Surrogate-model predictions

* orthorhombic hafnium(IV) oxide (HfO$_2$) in #29, interstitial Cr adjacent to a substitutional As impurity at the O site: estimated HSE06 E$_b$ for As$_{O}^{3+}$ + Cr$_{i}^{3+}$ → (As$_{O}$-Cr$_{i}$)$^{6+}$ (> 0 is attractive) -0.72 eV